ML estimates

We ran ML-HSE06 hybrid DFT on interstitial O in Sr2CrOsO6 (space group P21/m) (remark: further charges may be stable) and found that its (0/+) charge transition level above the VBM is 0.40 eV.
When amorphous P44Co39B5Zr12 is calculated with ML-r2SCAN meta-GGA (remark: a learned potential made the glass), the formation energy per atom is -0.53 eV per atom.
When Br on S's site in Rh2Ge3S3 (space group R-3) is calculated with ML-r2SCAN with HSE06 band edges (remark: further charges may be stable), the (0/+) charge transition level above the VBM is 1.07 eV.
When non-crystalline Si<sub>0.56</sub>Nb<sub>0.32</sub>Al<sub>0.12</sub>O<sub>1.03</sub>N<sub>0.71</sub> is calculated with ML-r2SCAN with HSE06's shift (remark: a learned potential made the glass; this method failed a lab check), the predicted Tauc band gap is 3.42 eV.
When BaNa<sub>7</sub>Ga<sub>9</sub>Hg<sub>14</sub>Te<sub>32</sub> (space group P-1, #2) is calculated with ML-HSE06 with spin-orbit coupling, the predicted band gap is 1.03 eV.
We ran ML-r2SCAN+rVV10 on Tl2Sb3AsO12 (space group P312) and found that its predicted band gap is 0.97 eV.
When amorphous Si93Cu7 oxide is calculated with ML-r2SCAN with HSE06's shift (remark: a learned potential made the glass; this method failed a lab check), the predicted Tauc band gap is 5.84 eV.
We ran ML-r2SCAN+rVV10 on NaCuMnTe<sub>2</sub> (space group P3m1, #156) and found that its hole mass is 0.58 m₀.
When TiV<sub>3</sub>Te<sub>2</sub>Pt (space group P-3m1, #164) is calculated with ML-r2SCAN+rVV10, the direction-averaged coefficient of linear thermal expansion (CLTE) at 300 K is 11.7 10⁻⁶/K.
When single-layer ZrNCl supported on AuIn<sub>2</sub>(111) is calculated with ML-r2SCAN+rVV10 with HSE06 band edges (remark: this method failed a lab check), the Schottky barrier Φ<sub>n</sub> is 0.16 eV.
We ran ML-G0W0 with spin-orbit coupling on Ba<sub>2</sub>Sn<sub>4</sub>Te<sub>3</sub>Se<sub>7</sub> (space group Cc, #9) and found that its predicted band gap is 1.77 eV.
We ran ML-r2SCAN meta-GGA on Y3Si5 on InAlAs2(001) and found that its γ<sub>int</sub> is 0.00 J m⁻².
We ran ML-r2SCAN meta-GGA on Sc<sub>2</sub>Al<sub>2</sub>Te<sub>2</sub>Pd<sub>10</sub>Se (space group P4/mmm, #123) and found that its predicted band gap is 0.00 eV.
We ran ML-HSE06 with spin–orbit coupling on the Hg<sub>0.375</sub>Zn<sub>0.375</sub>Cd<sub>0.25</sub>S<sub>0.125</sub>Se<sub>0.5625</sub>Te<sub>0.3125</sub>/AlSb heterojunction grown on GaSb(001) (remark: this method failed a lab check) and found that its valence-band edge of the first layer above that of the second layer is -0.51 eV.
When Mg<sub>2</sub>ZrPt<sub>9</sub> (space group I4/mmm, #139) is calculated with ML-r2SCAN meta-GGA, the predicted band gap is 0.00 eV.
We ran ML-r2SCAN meta-GGA on the (331) surface plane of TbNiBi (space group F-43m, #216) (remark: 4f levels left out) and found that its E<sub>vac</sub> − E<sub>VBM</sub> is 3.67 eV.
When Zr<sub>4</sub>Ta<sub>4</sub>MnIr<sub>7</sub> (space group P-1, #2) is calculated with ML-r2SCAN meta-GGA, the shear modulus is 86 GPa.
We ran ML-r2SCAN meta-GGA on HfYAuC (space group R3m, #160) and found that its E<sub>f</sub> is -0.73 eV per atom.
When Ca vacancy migration in Ca<sub>2</sub>MnTe<sub>3</sub> (space group Cmcm, #63) (ion charge: 1, path: the easiest) is calculated with ML-HSE06 on a learned potential's paths, the migration barrier is 0.73 eV.
We ran ML-r2SCAN+rVV10 on rhombohedral AlF<sub>3</sub>(10-11)/monoclinic Ca<sub>3</sub>V<sub>2</sub>O<sub>8</sub>(100) (remark: this method failed a lab check) and found that its interface separation energy is 1.56 J m⁻².
We ran ML-r2SCAN+rVV10 on non-crystalline Ta<sub>2</sub>O<sub>5</sub>-TiO<sub>2</sub>-HfO<sub>2</sub> (molar ratio 50.4:40.6:9) (remark: a learned potential made the glass) and found that its formation energy per atom is -3.13 eV per atom.
We ran ML-r2SCAN with hybrid band edges on the 4H-SiC/a-Ta<sub>0.6</sub>Tb<sub>0.4</sub>O<sub>2.1</sub> interface (remark: a learned potential made the glass; this method failed a lab check; 4f levels left out) and found that its electron tunneling barrier is 0.31 eV.
We ran ML-r2SCAN with HSE06 band edges on a Mo<sub>3</sub>Si/GaN(000-1) stack (remark: this method failed a lab check) and found that its Schottky barrier Φ<sub>n</sub> is 0.58 eV.
We ran ML-HSE06 with spin–orbit coupling on In0.0625Ga0.9375As0.625P0.375/Al0.8125Ga0.1875As on GaAs(001) (remark: this method failed a lab check) and found that its valence-band edge of the first layer above that of the second layer is 0.35 eV.